Calculated results with some random noise added

* monoclinic hafnium(IV) oxide (#14), vacancy-niobium pair (Vac_O–Nb_Hf): approximate HSE06 pair binding energy for Nb_Hf^× + Vac_O^× → (Nb_Hf–Vac_O)^× (positive if bound) 0.89 eV